# Properties predicted by machine learning for known or invented materials (not calculations)

ML-r²SCAN+rVV10 run on amorphous Si65Sn16Ta14Al5 oxide (remark: a learned potential made the glass) finished: average cation CN = 4.4
ML-r²SCAN+rVV10 run on amorphous Al89B11 oxide (remark: a learned potential made the glass) finished: average cation CN = 4.5
ML-r²SCAN+rVV10 run on a-Si₃₃.₆P₃.₃O₃₈.₅N₂₄.₆ (remark: a learned potential made the glass) finished: average cation CN = 4.0
ML-r²SCAN+rVV10 run on amorphous Hf87Si13 oxynitride with 48% N (remark: a learned potential made the glass) finished: average cation CN = 5.7
ML-r²SCAN+rVV10 run on a-Ti₂₅Hf₈.₃O₆₆.₇ (remark: a learned potential made the glass) finished: average cation CN = 5.9
ML-r²SCAN+rVV10 run on (SiO₂)₀.₅₃₂(B₂O₃)₀.₂₁₅(ZnO)₀.₂₀₃(Al₂O₃)₀.₀₅₁ glass (remark: a learned potential made the glass) finished: average cation CN = 3.7
ML-r²SCAN+rVV10 run on a-Ti₁₆.₃Hf₉.₇La₈.₇O₆₅.₂ (remark: a learned potential made the glass) finished: average cation CN = 6.3
ML-r²SCAN+rVV10 run on a-B₂₆.₂Al₈.₂Si₄.₇O₆₀.₉ (remark: a learned potential made the glass) finished: average cation CN = 3.4